* ZnPt6Co (P4/mmm): ML-r2SCAN meta-GGA E_form -0.25 eV/atom
* Mg6Ta2Ag2As3Pt24 (Pm): ML-r2SCAN meta-GGA E_form -0.60 eV/atom
* Ga3Pt5 (Cmmm): ML-r2SCAN meta-GGA estimated band-gap energy 0.00 eV
* V9N (C2/m): ML-r2SCAN meta-GGA estimated band-gap energy 0.00 eV
* BiGa (P4/nmm), neutral bismuth monovacancy (VBi), Bi-rich chemical potentials: ML-r2SCAN+rVV10 E_f 0.98 eV
* LaOCl(001)/Fe(110) interface: ML-r2SCAN+rVV10 with HSE06 band edges n-type SBH 1.55 eV
* Ge in hcp Co at 450 K: ML-r2SCAN meta-GGA segregation free energy at grain boundaries (ΔF_seg) -0.30 eV
* NiPa2LiGe4 (P-421m): ML-r2SCAN meta-GGA plasma energy ħω_p 2.11 eV
* Cd on ZnS(001): ML-r2SCAN meta-GGA interfacial energy per unit area (γ_int) 0.34 J/m2
* Mo2MgN4H2 (P-3m1): ML-r2SCAN meta-GGA static εr 16.6
* GeBr3(010) surface (Pnma): ML-r2SCAN+rVV10 surface energy γ 0.09 J/m2
* HoAs(100) [Fm-3m] on a Si(111) [Fd-3m] substrate, coincidence cell 2: ML-r2SCAN+rVV10 (remark: this method failed a lab check) work per unit area to separate the interface into two free surfaces 1.69 J/m2
* Zr2Na3Rb2F13 (P-3m1): ML-r2SCAN meta-GGA electron band mass 13.8 m0
* Ca2GeO4(101) [Pnma]/LaGaO3(001) [Pnma] heterointerface: ML-r2SCAN+rVV10 with HSE06 band edges valence-band offset (Ca2GeO4 minus LaGaO3) -0.43 eV
* MnCsAs (P4/nmm), temp. 300 K: ML-r2SCAN+rVV10 kL (no isotope scattering) 3.3 W m-1 K-1
* a-Si-Ba-La-O (cation ratio Si:Ba:La = 55:31:14): ML-r2SCAN+rVV10 (remark: a learned potential made the glass) dens. 4.17 g cm⁻³
* Cd0.3125Zn0.6875Se/Mg0.25Zn0.75Se grown on MgSe(001): ML-HSE06 + SOC (remark: this method failed a lab check) valence-band offset (Zn0.6875Cd0.3125Se minus Zn0.75Mg0.25Se) 0.17 eV
* Ni2TaPo3 (P21/m): ML-r2SCAN+rVV10 plasma energy ħω_p 2.25 eV
* amorphous Ta83Sc17 oxynitride with 9% N: ML-HSE06 hybrid DFT (remark: a learned potential made the glass) estimated Eg including tail states 4.01 eV
* Zn0.375Cd0.625Se/InP on InP(001): ML-HSE06 + SOC (remark: this method failed a lab check) conduction-band offset (InP minus Zn0.375Cd0.625Se) 0.12 eV
* CdNa4TeO6 (C2), sodium antisite on the tellurium site (NaTe): ML-r2SCAN with HSE06 band edges (remark: further charges may be stable) ε(0/1−) − Ev 1.31 eV
* amorphous AlAs on GaN: ML-r2SCAN with hybrid band edges (remark: a learned potential made the glass; this method failed a lab check) ΔEc (AlAs minus GaN) 1.08 eV
* LaAlO3(10−14)/Ga(010) interface: ML-r2SCAN+rVV10 (remark: this method failed a lab check) reversible work per unit area to separate the interface into two free surfaces 1.03 J/m2
* MoScSbO6 (Pbca): ML-r2SCAN+rVV10 rigidity modulus 48.2 GPa